## In₂WO₆ (P2₁2₁2₁, orthorhombic), Hᵢ
an ML model of the study of a defect (r2SCAN, against HSE06's band edges) results
remark: further charges may be stable
defect formation enthalpy at mid-gap EF under the growth conditions most favourable to the defect: -0.49 eV

## Cu2CdSiTe2S2 (Fmm2), In on Cd's site, in the growth that favours it most
ML-r2SCAN+rVV10 with HSE06 band edges results
remark: further charges may be stable
formation energy (EF = Eg/2): 0.64 eV

## Ca₆SbPN₂ (P1, triclinic), Va_N
an ML model of the study of a defect (r2SCAN, against HSE06's band edges) results
remark: further charges may be stable
defect formation enthalpy at mid-gap EF under the growth conditions most favourable to the defect: 0.33 eV

## Co₂Al₄O₉ (P-3, trigonal), Al_O, in the growth that favours it most
ML-r2SCAN with HSE06 band edges results
remark: further charges may be stable
formation energy (EF = Eg/2): 6.90 eV

## Sr₃MgGa₈O₁₆ (Cmcm, orthorhombic), Va_O, in the growth that favours it most
ML-r2SCAN with HSE06 band edges results
remark: further charges may be stable
formation energy (EF = Eg/2): 0.16 eV

## K₂Na₂ScIn₃O₈ (R-3m, rhombohedral), Sc_K, in the growth that favours it most
ML-r2SCAN with HSE06 band edges results
remark: further charges may be stable
formation energy (EF = Eg/2): 0.98 eV

## titanium iodate (P-1, triclinic), Va_O, in the growth that favours it most
ML-r2SCAN with HSE06 band edges results
remark: further charges may be stable
formation energy (EF = Eg/2): 1.05 eV

## C₅H₉N₃ (P2₁2₁2₁, orthorhombic), In_H, in the growth that favours it most
ML-r2SCAN with HSE06 band edges results
remark: further charges may be stable
formation energy (EF = Eg/2): 3.07 eV

## Sr₃Al₃Ge₂SbO₁₄ (P321, trigonal), C_Sb, in the growth that favours it most
ML-r2SCAN with HSE06 band edges results
remark: further charges may be stable
formation energy (EF = Eg/2): 2.80 eV

## kiddcreekite Cu₆SnWS₈, Sb_Sn, in the growth that favours it most
ML-r2SCAN with HSE06 band edges results
remark: further charges may be stable
formation energy (EF = Eg/2): 0.23 eV

## CuGeAsS (R3m, rhombohedral), C_As, in the growth that favours it most
ML-r2SCAN with HSE06 band edges results
remark: further charges may be stable
formation energy (EF = Eg/2): 2.25 eV

## CsDyTe2 (R-3m), interstitial Te, in the growth that favours it most
ML-r2SCAN+rVV10 with HSE06 band edges results
remark: further charges may be stable
formation energy (EF = Eg/2): 1.76 eV

## InGaO₃ (R-3, rhombohedral), Feᵢ, in the growth that favours it most
ML-r2SCAN with HSE06 band edges results
remark: further charges may be stable
formation energy (EF = Eg/2): -0.64 eV

## scandium monoantimonide (P6₃mc, hexagonal), Hᵢ
an ML model of the study of a defect (r2SCAN+rVV10, against HSE06's band edges) results
remark: further charges may be stable
defect formation enthalpy at mid-gap EF under the growth conditions most favourable to the defect: 1.16 eV

## HfO2 (Pbca), V on Hf's site
an ML model of the study of a defect (r2SCAN, against HSE06's band edges) results
remark: further charges may be stable
defect formation enthalpy at mid-gap EF under the growth conditions most favourable to the defect: 1.16 eV

## Mg₃HfO₅ (P-1, triclinic), N_O, in the growth that favours it most
ML-r2SCAN with HSE06 band edges results
remark: further charges may be stable
formation energy (EF = Eg/2): 1.25 eV

## Ba3V2O8 (R-3m), K on Ba's site, in the growth that favours it most
ML-r2SCAN with HSE06 band edges results
remark: further charges may be stable
formation energy (EF = Eg/2): -0.33 eV

## ScInSe₂ (R3m, rhombohedral), N_Se, in the growth that favours it most
ML-r2SCAN+rVV10 with HSE06 band edges results
remark: further charges may be stable
formation energy (EF = Eg/2): 0.75 eV

## Li₅TiP₃ (C2/c, monoclinic), Va_Ti, in the growth that favours it most
ML-r2SCAN+rVV10 with HSE06 band edges results
remark: further charges may be stable
formation energy (EF = Eg/2): 1.98 eV

## zinc pyroarsenate (C2/m, monoclinic), Hᵢ, in the growth that favours it most
ML-r2SCAN with HSE06 band edges results
remark: further charges may be stable
formation energy (EF = Eg/2): 0.17 eV

## LiZn3AlSe5 (P1), P on Se's site
an ML model of the study of a defect (r2SCAN+rVV10, against HSE06's band edges) results
remark: further charges may be stable
defect formation enthalpy at mid-gap EF under the growth conditions most favourable to the defect: 0.59 eV

## YSbSe₃ (P2₁/m, monoclinic), N_Se, in the growth that favours it most
ML-r2SCAN+rVV10 with HSE06 band edges results
remark: further charges may be stable
formation energy (EF = Eg/2): 1.87 eV

## InPS (P2₁3, cubic), Va_P, in the growth that favours it most
ML-r2SCAN+rVV10 with HSE06 band edges results
remark: further charges may be stable
formation energy (EF = Eg/2): 1.24 eV

## BaSr₂AlO₄F (I4/mcm, tetragonal), F_Sr, in the growth that favours it most
ML-r2SCAN with HSE06 band edges results
remark: further charges may be stable
formation energy (EF = Eg/2): 0.39 eV